Machine-learning estimates, not calculations

{"compound": "hexagonal Re(0001)/monoclinic Ba2Bi2O5(100) junction", "method": "ML-predicted r2SCAN+rVV10", "remark": "this method failed a lab check: work of separation", "separation work [J/m^2]": 1.68}
{"compound": "tetragonal FePt(101)/TiO2(110) [P42/mnm] junction", "method": "ML-predicted r2SCAN+rVV10", "remark": "this method failed a lab check: work of separation", "separation work [J/m^2]": 0.94}
{"compound": "α-Ti2Se(110)/MoSi2-type OsAl2(001) junction", "method": "ML-predicted r2SCAN+rVV10", "remark": "this method failed a lab check: work of separation", "separation work [J/m^2]": 2.88}
{"compound": "hexagonal TaSi2(10-10)/tetragonal NbP(001) junction", "method": "ML-predicted r2SCAN+rVV10", "separation work [J/m^2]": 4.21}
{"compound": "Ca(001) bonded to LiTaO3(11−20) (lithium niobate structure)", "method": "ML-predicted r2SCAN+rVV10", "remark": "this method failed a lab check: a work of adhesion's change between two substrates", "ideal work of separation (W_sep) [J/m^2]": 1.59}
{"compound": "monoclinic ZrTe3(001)/hexagonal Nd(0001) junction", "method": "ML-predicted r2SCAN+rVV10", "separation work [J/m^2]": 1.79}
{"compound": "cubic Nb3Pt(111)/TiSi2(001) [Fddd] junction", "method": "ML-predicted r2SCAN+rVV10", "separation work [J/m^2]": 4.04}
{"compound": "hexagonal CdS(0001)A/orthorhombic SrCaGe(001) junction", "method": "ML-predicted r2SCAN+rVV10", "separation work [J/m^2]": 1.41}
{"compound": "Pm-3n Nb3Sn(100) on Pm-3m CsPbBr3(100)", "method": "ML-predicted r2SCAN+rVV10", "remark": "this method failed a lab check: work of separation", "separation work [J/m^2]": 1.39}
{"compound": "perovskite LaRhO3(001)/fluorite-type HgF2(110) junction", "method": "ML-predicted r2SCAN+rVV10", "separation work [J/m^2]": 2.57}
{"compound": "TaN(10-11) [P-62m]/bcc Ta(111) junction", "method": "ML-predicted r2SCAN+rVV10", "separation work [J/m^2]": 4.1}
{"compound": "Ag(111) bonded to MgF2(110) (rutile structure)", "method": "ML-predicted r2SCAN+rVV10", "remark": "this method failed a lab check: a work of adhesion's change between two substrates", "ideal work of separation (W_sep) [J/m^2]": 0.49}
{"compound": "rock-salt ErAs(100)/trigonal Nd2O2Se(01-11) junction", "method": "ML-predicted r2SCAN+rVV10", "remark": "this method failed a lab check: work of separation", "separation work [J/m^2]": 1.14}
{"compound": "Ir(111) bonded to CaO(110) (rock salt structure)", "method": "ML-predicted r2SCAN+rVV10", "remark": "this method failed a lab check: a work of adhesion's change between two substrates", "ideal work of separation (W_sep) [J/m^2]": 1.67}
{"compound": "hexagonal Zr(10-11)/cubic NbRuSb(110) junction", "method": "ML-predicted r2SCAN+rVV10", "remark": "this method failed a lab check: work of separation", "separation work [J/m^2]": 3.5}
{"compound": "rhombohedral PdCoO2(0001)/cubic RhSi(111) junction", "method": "ML-predicted r2SCAN+rVV10", "separation work [J/m^2]": 4.4}